Estimated by a model fitted to DFT

{"compound": "YPO4 (110) with a ScPO4 (110) overlayer", "method": "ML-predicted r2SCAN+rVV10", "work of separation [J/m²]": 1.17}
{"compound": "PtGeSe (010) with a BaZrO3 (100) overlayer", "method": "ML-predicted r2SCAN+rVV10", "work of separation [J/m²]": 0.69}
{"compound": "Zr5Al3C (10-10) with a SrTl (110) overlayer", "method": "ML-predicted r2SCAN+rVV10", "work of separation [J/m²]": 1.91}
{"compound": "Sr(001) on Ni2Si(210) (Co2Si structure)", "method": "ML-predicted r2SCAN+rVV10", "remark": "this method has passed no lab check, and failed one on pairs that react", "work of separation [J/m²]": 1.87}
{"compound": "Ir3Si4 (100) with a ScS (100) overlayer", "method": "ML-predicted r2SCAN+rVV10", "work of separation [J/m²]": 1.99}
{"compound": "Pm-3m LaMg(110) on Fm-3m YP(100)", "method": "ML-predicted r2SCAN+rVV10", "work of separation [J/m²]": 1.36}
{"compound": "LaMg2 (100) with a cubic La (111) overlayer", "method": "ML-predicted r2SCAN+rVV10", "work of separation [J/m²]": 1.73}
{"compound": "AgCuS (010) with a monoclinic Al2O3 (100) overlayer", "method": "ML-predicted r2SCAN+rVV10", "work of separation [J/m²]": 0.31}
{"compound": "R-3m RbDyO2(10-14) on Fd-3m Gd2Sn2O7(110)", "method": "ML-predicted r2SCAN+rVV10", "work of separation [J/m²]": 1.08}
{"compound": "CaSe (100) with a hexagonal NbN (10-12) overlayer", "method": "ML-predicted r2SCAN+rVV10", "remark": "this method failed a lab check: work of separation", "work of separation [J/m²]": 1.84}
{"compound": "CrN (100) with a Cr (100) overlayer", "method": "ML-predicted r2SCAN+rVV10", "remark": "this method failed a lab check: work of separation", "work of separation [J/m²]": 3.15}
{"compound": "Ir (111) on Al2SiO5 (101) (andalusite type)", "method": "ML-predicted r2SCAN+rVV10", "remark": "this method failed a lab check: a work of adhesion's change between two substrates", "work of separation [J/m²]": 0.93}
{"compound": "TaB2 (10-12) with a TmIn3 (110) overlayer", "method": "ML-predicted r2SCAN+rVV10", "work of separation [J/m²]": 2.85}
{"compound": "Bi2GeTe4 (0001) with a Na2O (110) overlayer", "method": "ML-predicted r2SCAN+rVV10", "work of separation [J/m²]": 0.39}
{"compound": "NiB (010) with a PdCoO2 (0001) overlayer", "method": "ML-predicted r2SCAN+rVV10", "work of separation [J/m²]": 4.23}
{"compound": "I4/mmm In(101) on Imm2 Cu2SnTe3(101)", "method": "ML-predicted r2SCAN+rVV10", "work of separation [J/m²]": 0.73}
{"compound": "Pmn21 AgCd2GaS4(110) on P-1 HfZrO4(101) [baddeleyite (-101)]", "method": "ML-predicted r2SCAN+rVV10", "work of separation [J/m²]": 0.72}
{"compound": "Au (111) with a HoMg (110) overlayer", "method": "ML-predicted r2SCAN+rVV10", "work of separation [J/m²]": 3.06}
{"compound": "SiC (111)B (F-43m) with a Cd (0001) overlayer", "method": "ML-predicted r2SCAN+rVV10", "remark": "this method failed a lab check: work of separation", "work of separation [J/m²]": 2.09}
{"compound": "LuMg (110) with a Ta2GaC (0001) overlayer", "method": "ML-predicted r2SCAN+rVV10", "work of separation [J/m²]": 3.47}
{"compound": "InGaO3 (0001) with a NbRu (110) overlayer", "method": "ML-predicted r2SCAN+rVV10", "remark": "this method failed a lab check: work of separation", "work of separation [J/m²]": 2.78}
{"compound": "LaRh (001) with a HoHg (100) overlayer", "method": "ML-predicted r2SCAN+rVV10", "work of separation [J/m²]": 2.42}
{"compound": "Fd-3m LiGa(111) on P-6m2 NbN(10-11)", "method": "ML-predicted r2SCAN+rVV10", "work of separation [J/m²]": 2.53}
{"compound": "KBr (100) with a CsF (100) overlayer", "method": "ML-predicted r2SCAN+rVV10", "work of separation [J/m²]": 0.2}
{"compound": "cubic CdS (110) with a CsBr (110) overlayer", "method": "ML-predicted r2SCAN+rVV10", "work of separation [J/m²]": 0.45}
{"compound": "CuAu (101) on LaGaO3 (010) (orthorhombic perovskite type)", "method": "ML-predicted r2SCAN+rVV10", "remark": "this method failed a lab check: a work of adhesion's change between two substrates", "work of separation [J/m²]": 1.58}
{"compound": "Zr5Al3C (10-10) with a Ni3C (10-14) overlayer", "method": "ML-predicted r2SCAN+rVV10", "work of separation [J/m²]": 4.58}
{"compound": "LuIr2 (100) with a Cs (110) overlayer", "method": "ML-predicted r2SCAN+rVV10", "work of separation [J/m²]": 1.27}
{"compound": "Rb2PtCl6 (110) with a CuGaSe2 (110) overlayer", "method": "ML-predicted r2SCAN+rVV10", "work of separation [J/m²]": 0.2}
{"compound": "CuPd (110) on Hf-terminated SrHfO3 (010) (orthorhombic perovskite type)", "method": "ML-predicted r2SCAN+rVV10", "remark": "this method failed a lab check: a work of adhesion's change between two substrates", "work of separation [J/m²]": 1.39}
{"compound": "Pm-3m YZn(110) on P21/c La2SiO5(100)", "method": "ML-predicted r2SCAN+rVV10", "remark": "this method failed a lab check: work of separation", "work of separation [J/m²]": 1.39}
{"compound": "Pb3O4 (100) with a BaZnF4 (010) overlayer", "method": "ML-predicted r2SCAN+rVV10", "work of separation [J/m²]": 0.46}